Pnma MoO3(100) on P42/mnm SnO2(101), fit 3
functional: ML-r²SCAN+rVV10 with HSE06 band edges
CBO (MoO3 relative to SnO2): -0.75 eV